Predictions of a model fitted to DFT for real and hypothetical materials (not calculations).

Crystal  Space group  Functional  Result
SrTi<sub>3</sub>N<sub>4</sub> (strontium titanium nitride)  P6<sub>3</sub>/mmc  ML-DFT (r2SCAN)  reflectance (650 nm) 34.6 %
Mn<sub>2</sub>V<sub>6</sub>Zn<sub>4</sub>CoNi<sub>3</sub>  R-3m  ML-DFT (r2SCAN)  interband ε2 (1 eV) 44.0
lanthanum(III) selenate  P4<sub>2</sub>mc  ML-DFT (r2SCAN)  mean longitudinal polar phonon 44.1 meV
PbWO<sub>4</sub>(001) (scheelite structure)–Ag(111) interface  -  ML-r²SCAN+rVV10  spacing 2.41 Å